# Learned estimates of DFT results for known or invented materials (not calculations)

| Formula | Space group | Functional | Valence-band separation E<sub>v1</sub> − E<sub>v2</sub> [eV] |
|---|---|---|---|
| Cs<sub>2</sub>Zr<sub>2</sub>PbF<sub>12</sub> | Cmce | ML-r²SCAN | 0.020 |
| Cs2SeO4 | Fddd | ML-r²SCAN | 0.001 |